# ML estimates for possibly hypothetical materials

an ML model of the study of a defect (r2SCAN+rVV10, against HSE06's band edges) run on monoclinic Ag2CdSiO3S (space group No. 8), Re replacing Si (remark: further charges may be stable) finished: E_form (mid-gap Fermi level, growth conditions favoring the defect) = 2.0 eV
ML-r2SCAN with HSE06 band edges run on tetragonal MgGa2GeN4 (space group No. 121), Rh replacing Mg, in the growth limit that most favours this defect (remark: further charges may be stable) finished: formation energy ΔEf with the Fermi level at the center of the bandgap = 3.6 eV
ML-r2SCAN+rVV10 with HSE06 band edges run on monoclinic NdCrS3 (space group No. 14), S vacancy, in the growth limit that most favours this defect (remark: further charges may be stable) finished: formation energy ΔEf with the Fermi level at the center of the bandgap = 1.2 eV
an ML model of the study of a defect (r2SCAN+rVV10, against HSE06's band edges) run on rhombohedral Ba4Pt2GaVO12 (space group No. 166), O vacancy (remark: further charges may be stable) finished: E_form (mid-gap Fermi level, growth conditions favoring the defect) = 1.4 eV
ML-r2SCAN+rVV10 with HSE06 band edges run on rhombohedral Sb2TeSe2 (space group No. 160), interstitial H atom, in the growth limit that most favours this defect (remark: further charges may be stable) finished: formation energy ΔEf with the Fermi level at the center of the bandgap = 1.4 eV
ML-r2SCAN with HSE06 band edges run on tetragonal Zr3SnO8 (space group No. 121), Sb replacing Sn, in the growth limit that most favours this defect (remark: further charges may be stable) finished: formation energy ΔEf with the Fermi level at the center of the bandgap = -0.3 eV
ML-r2SCAN+rVV10 with HSE06 band edges run on monoclinic Mg2CdSe3 (space group No. 9), Mg vacancy, in the growth limit that most favours this defect (remark: further charges may be stable) finished: formation energy ΔEf with the Fermi level at the center of the bandgap = 1.9 eV
an ML model of the study of a defect (r2SCAN+rVV10, against HSE06's band edges, with one trapped carrier's self-interaction removed) run on rhombohedral LiNdSe2 (space group No. 166), As replacing Se (remark: further charges may be stable) finished: E_form (mid-gap Fermi level, growth conditions favoring the defect) = 1.2 eV
an ML model of the study of a defect (r2SCAN, against HSE06's band edges) run on tetragonal ordered Al2CSe0.5S0.5 (space group No. 82), N replacing Se (remark: further charges may be stable) finished: E_form (mid-gap Fermi level, growth conditions favoring the defect) = 2.7 eV
ML-r2SCAN with HSE06 band edges run on trigonal Ca3Mn2Zn2As4 (space group No. 164), Zn antisite on the Mn site, in the growth limit that most favours this defect (remark: further charges may be stable) finished: formation energy ΔEf with the Fermi level at the center of the bandgap = 0.1 eV
an ML model of the study of a defect (r2SCAN+rVV10, against HSE06's band edges) run on chalcopyrite AgTlS2, Pb replacing Tl (remark: further charges may be stable) finished: E_form (mid-gap Fermi level, growth conditions favoring the defect) = 0.2 eV
an ML model of the study of a defect (r2SCAN+rVV10, against HSE06's band edges) run on rhombohedral SrTa2As2O9 (space group No. 166), interstitial Al atom (remark: further charges may be stable) finished: E_form (mid-gap Fermi level, growth conditions favoring the defect) = 2.4 eV
ML-r2SCAN with HSE06 band edges run on monoclinic Ca2Mn3O8 (space group No. 12), Mn antisite on the Ca site, in the growth limit that most favours this defect (remark: further charges may be stable) finished: formation energy ΔEf with the Fermi level at the center of the bandgap = 0.7 eV
an ML model of the study of a defect (r2SCAN, against HSE06's band edges, with one trapped carrier's self-interaction removed) run on hexagonal Mg8ZnN6 (space group No. 193), O replacing N (remark: further charges may be stable) finished: E_form (mid-gap Fermi level, growth conditions favoring the defect) = 0.1 eV
an ML model of the study of a defect (r2SCAN+rVV10, against HSE06's band edges) run on tetragonal ordered Cd0.75Zn0.25Te (space group No. 121), Sb replacing Te (remark: further charges may be stable) finished: E_form (mid-gap Fermi level, growth conditions favoring the defect) = 0.6 eV
ML-r2SCAN with HSE06 band edges run on orthorhombic CuAuIn2S4 (space group No. 42), Zn replacing In, in the growth limit that most favours this defect (remark: further charges may be stable) finished: formation energy ΔEf with the Fermi level at the center of the bandgap = 0.4 eV
ML-r2SCAN with HSE06 band edges run on MgSnAs2 (space group I-42d), interstitial Sn, in the growth that favours it most (remark: further charges may be stable) finished: formation energy ΔEf with the Fermi level at the center of the bandgap = 2.5 eV
ML-r2SCAN+rVV10 with HSE06 band edges run on rhombohedral TlYTe2 (space group No. 166), Y vacancy, in the growth limit that most favours this defect (remark: further charges may be stable) finished: formation energy ΔEf with the Fermi level at the center of the bandgap = -0.5 eV
ML-r2SCAN with HSE06 band edges run on trigonal BaCu2GeS4 (space group No. 152), Bi replacing Ge, in the growth limit that most favours this defect (remark: further charges may be stable) finished: formation energy ΔEf with the Fermi level at the center of the bandgap = 1.4 eV
ML-r2SCAN with HSE06 band edges run on Y3Sc2In3N8 (space group Cm), N vacancy, in the growth that favours it most (remark: further charges may be stable) finished: formation energy ΔEf with the Fermi level at the center of the bandgap = 0.5 eV
ML-r2SCAN with HSE06 band edges run on orthorhombic Sr2Al6O11 (space group No. 58), Cl replacing O, in the growth limit that most favours this defect (remark: further charges may be stable) finished: formation energy ΔEf with the Fermi level at the center of the bandgap = 1.4 eV
ML-r2SCAN+rVV10 with HSE06 band edges run on hexagonal Ba3As2P (space group No. 189), Ge replacing P, in the growth limit that most favours this defect (remark: further charges may be stable) finished: formation energy ΔEf with the Fermi level at the center of the bandgap = 1.1 eV
ML-r2SCAN+rVV10 with HSE06 band edges run on Ge8Te7Se (space group R3m), Ga on Ge's site, in the growth that favours it most (remark: further charges may be stable) finished: formation energy ΔEf with the Fermi level at the center of the bandgap = 0.5 eV
ML-r2SCAN with HSE06 band edges run on orthorhombic Cu2ZnGeSe2Te2 (space group No. 31), N replacing Te, in the growth limit that most favours this defect (remark: further charges may be stable) finished: formation energy ΔEf with the Fermi level at the center of the bandgap = 2.5 eV
ML-r2SCAN with HSE06 band edges run on CuAgIn2S4 (space group Fmm2), P on S's site, in the growth that favours it most (remark: further charges may be stable) finished: formation energy ΔEf with the Fermi level at the center of the bandgap = 1.2 eV
ML-r2SCAN with HSE06 band edges run on BaSr2O3 (space group P-3m1), Gd on Sr's site, in the growth that favours it most (remark: further charges may be stable) finished: formation energy ΔEf with the Fermi level at the center of the bandgap = -2.0 eV
ML-r2SCAN with HSE06 band edges run on monoclinic Sr2ScSbO6 (space group No. 14), Sr vacancy, in the growth limit that most favours this defect (remark: further charges may be stable) finished: formation energy ΔEf with the Fermi level at the center of the bandgap = 0.3 eV
ML-r2SCAN with HSE06 band edges run on rhombohedral ScInO3 (space group No. 148), O vacancy, in the growth limit that most favours this defect (remark: further charges may be stable) finished: formation energy ΔEf with the Fermi level at the center of the bandgap = 1.3 eV
an ML model of the study of a defect (r2SCAN, against HSE06's band edges, with one trapped carrier's self-interaction removed) run on yttrium gallium garnet (YGG), interstitial Br atom (remark: further charges may be stable) finished: E_form (mid-gap Fermi level, growth conditions favoring the defect) = 7.1 eV
ML-r2SCAN+rVV10 with HSE06 band edges run on tetragonal ordered Mg0.5Zn0.5Te (space group No. 115), As replacing Te, in the growth limit that most favours this defect (remark: further charges may be stable) finished: formation energy ΔEf with the Fermi level at the center of the bandgap = 0.5 eV
ML-r2SCAN with HSE06 band edges run on Li3BN2 (space group P21/c), Be on B's site, in the growth that favours it most (remark: further charges may be stable) finished: formation energy ΔEf with the Fermi level at the center of the bandgap = 1.0 eV